Machine-learning estimates for materials that may not exist.

Q: What does ML-HSE06 give for Zn<sub>2</sub>BeMg<sub>2</sub>Te<sub>5</sub> in C2?
A: The estimated band gap is 2.93 eV.

Task: estimate the ML-HSE06 result for Cs3KSnO4 in P21/c.
Answer: estimated band gap 4.06 eV

Q: What does ML-HSE06 give for Cs2Ca2Cl7 in Cmmm?
A: The estimated band gap is 0.19 eV.

Q: What does ML-HSE06 give for WHf<sub>15</sub>Zn<sub>16</sub>O<sub>48</sub> in R3?
A: The estimated band gap is 1.98 eV.

Task: estimate the ML-HSE06 result for Al<sub>9</sub>Rb<sub>3</sub>O<sub>2</sub>S<sub>13</sub> in P321.
Answer: estimated band gap 4.26 eV

Q: What does ML-HSE06 give for Cd<sub>4</sub>SeS<sub>3</sub> in P3<sub>2</sub>21?
A: The estimated band gap is 1.81 eV.

Q: What does ML-HSE06 give for CaMnGe2O6 in C2/c?
A: The estimated band gap is 2.87 eV.

Q: What does ML-HSE06 give for Cs7Ge4TeAu21S17 in P21/c?
A: The estimated band gap is 2.42 eV.

Q: What does ML-HSE06 give for KRbIn2SbRhSe8 in C2, No. 5?
A: The estimated band gap is 1.86 eV.

Q: What does ML-HSE06 give for F<sub>5</sub>Si<sub>7</sub> in C2/m?
A: The estimated band gap is 1.52 eV.

Q: What does ML-HSE06 give for Sr<sub>2</sub>GeSbS<sub>4</sub>I in P2<sub>1</sub>?
A: The estimated band gap is 2.43 eV.

Task: estimate the ML-HSE06 result for RhLa<sub>2</sub>S in Cmcm.
Answer: estimated band gap 0.00 eV

Task: estimate the ML-HSE06 result for Fe<sub>4</sub>SrO<sub>7</sub> in P-31m.
Answer: estimated band gap 3.59 eV

Task: estimate the ML-HSE06 result for BiPaO4 in I41cd.
Answer: estimated band gap 3.78 eV

Task: estimate the ML-HSE06 result for ReAl<sub>2</sub>MgBr<sub>12</sub> in C2/m.
Answer: estimated band gap 2.69 eV

Task: estimate the ML-HSE06 result for YNa<sub>2</sub>SbTe<sub>4</sub> in P2/m.
Answer: estimated band gap 1.62 eV